Estimates, from a fitted model

For each compound: ML-estimated volume per atom [Å³]; ML-estimated polycrystalline bulk modulus [GPa]; ML-estimated formation enthalpy [eV/atom]
VSbF10: 14.8 12.1 -2.5
K2CaCuI6: 39 14.6 -1.4
Sr3(PSe4)(PO4): 21 42.7 -2.2
CdErCuS3: 21 65 -1.3
FGdGeO3: 13.0 131 -3.1
MnBH6C6IO3: 13.5 16.9 -0.55
Ba2As3HO9: 15.1 51 -2.1
Cs2LiCrO4: 19.0 33.3 -2.1